Compound	Symmetry	Theory	Intensity reflection coefficient at 650 nm [%]
CrCo2Sb	No. 139	ML-r2SCAN	54.1
Zn3Ge	No. 63	ML-r2SCAN	69.4
Al2MgPt6	No. 69	ML-r2SCAN	63.5
BiGa3Rh4La2	No. 42	ML-r2SCAN	54.0
BaZn2PdW	P-6m2	ML-r2SCAN	51.1
FeTi2O	No. 194	ML-r2SCAN	55.0
PtLa4PS2	No. 10	ML-r2SCAN+rVV10	19.9
Sc16CoNi7Pd8	P21/m	ML-r2SCAN	50.8
Y10CoTe7AuSe	C2	ML-r2SCAN+rVV10	29.9
HfSc2In4	I4/mmm	ML-r2SCAN	47.5
In3PtPd3Ge	No. 146	ML-r2SCAN	61.4
Au3Ag2La4	No. 164	ML-r2SCAN	64.0
Sc3MgSi3	C2/m	ML-r2SCAN	46.9
SnSr2Ba2GeSb8	No. 6	ML-r2SCAN+rVV10	45.1
Ti3FeNi12	P-6m2	ML-r2SCAN	65.4
Sn3TaNb	No. 2	ML-r2SCAN	53.9
AlWMn2	No. 123	ML-r2SCAN	50.1
MnRh2P	No. 123	ML-r2SCAN	53.0
PrGaB3Ir3Pt4	C2/c	ML-r2SCAN	54.4
CaYSi4Ni10	No. 71	ML-r2SCAN	60.9
Pd5Au3	Cmmm	ML-r2SCAN	65.8
WErB3	No. 11	ML-r2SCAN	51.1
Pd3AgCd3ZnTi2La2	No. 160	ML-r2SCAN	56.4
Sc2CuGa	P4/mmm	ML-r2SCAN	52.0